Estimated by a model fitted to DFT

According to ML-predicted hybrid DFT (HSE06), the $\mathrm{Si_{Zr}}$–$\mathrm{B_{Zr}}$ center in m-ZrO$_{2}$ has a complex binding energy for neutral defects (positive means attraction) of 0.91 eV. At the estimated hybrid DFT (HSE06) level, Al on C's site next to Ta on Si's site in 3C-SiC (F-43m) shows a complex binding energy for ($\mathrm{Al_{C}}$–$\mathrm{Ta_{Si}}$)$^{•}$ formed from $\mathrm{Al_{C}}^{×}$ + $\mathrm{Ta_{Si}}^{•}$ (positive means attraction) of 0.62 eV. At the estimated hybrid DFT (HSE06) level, the $\mathrm{Na_{i}}$–$\mathrm{Zn_{Al}}$ center in sapphire (Al$_{2}$O$_{3}$) shows a complex binding energy for ($\mathrm{Zn_{Al}}$–$\mathrm{Na_{i}}$)′′ formed from $\mathrm{Zn_{Al}}$′ + $\mathrm{Na_{i}}$′ (positive means attraction) of 0.45 eV. At the ML-estimated hybrid DFT (HSE06) level, the $\mathrm{Na_{i}}$–$\mathrm{C_{i}}$ center in rutile SnO$_{2}$ shows a complex binding energy for ($\mathrm{C_{i}}$–$\mathrm{Na_{i}}$)$^{•••••}$ formed from $\mathrm{C_{i}}^{••••}$ + $\mathrm{Na_{i}}^{•}$ (positive means attraction) of -1.14 eV.